Estimated by a model fitted to DFT

## WC(10-10) on top of monoclinic Al2O3(100)
surrogate r²SCAN+rVV10 results
remark: this method failed a lab check: work of separation
work of separation: 0.96 J/m²